None of the values below was calculated or measured; each is a machine-learned estimate of what the named method would yield. Some random noise has been added.

Question: For Ta at a site normally held by W in the first coordination shell of As at a site normally held by S in ML WS2, what is the neutral-pair binding energy in estimated HSE? Answer: about 0.74 eV.
Density functional theory with estimated r²SCAN puts the segregation energy (best interface site versus semiconductor bulk, negative values favour pile-up) for the Al_Ge substitutional defect at the interface that Ge (001) forms with Nb3Au2 (remark: an idealized interface) at -0.8 eV.
The table lists the estimated HSE pair binding energy (isolated defects minus complex) for neutral defects for Cl on As's site next to interstitial B in CuAu-I ordered InGaAs2 (P-4m2, an ordered alloy) as about 0.9 eV.
For a system consisting of Sb on O's site next to interstitial H in rutile SnO2 (P42/mnm), the estimated HSE binding energy of the complex (neutral pair from neutral constituents, energy released on pairing) is 0.8 eV.
For Ag (001) on ZrO2 (101) (tetragonal zirconia structure) with Cl at an areal density of 13.2 nm^-2 where the two meet (remark: this method failed a lab check: a work of adhesion's change between two substrates), the relaxed work of separation (cost per unit area of detaching the film, with the impurity on the more favourable face) expected from estimated r2SCAN+rVV10 is 0.5 J/m^2.
Checked the estimated r²SCAN dopant segregation energy (best interface site relative to the semiconductor interior, negative if the interface is preferred) for substitutional Al on the Si site sitting between the ScPt3 (relaxed from COD 1523300) film and the Si (001) surface (remark: an idealized interface) and got -2.0 eV.
For a chromium interstitial next to a hafnium interstitial in wurtzite GaN (P6$_3$mc), the binding energy of the complex (neutral pair from neutral constituents, positive = bound) expected from estimated HSE is 1.5 eV.
Modelling the Bi (0001)/CoSi2 (111) (fluorite structure) junction incorporating Zr at 1.29 monolayer coverage (remark: this method has passed no lab check, and failed one on pairs that react) with estimated r2SCAN+rVV10, one finds that the relaxed separation work is about 2.67 J/m^2.
The predicted interfacial work of separation (both surfaces relaxed, impurity retained by the one that binds it more strongly) for Nb2O5 (110) (B-type pentoxide structure) coated with Ir (111), with O impurities at 4.1e14 cm⁻² at the boundary (remark: not checked against measurements), using estimated r²SCAN, is 0.38 J/m^2.
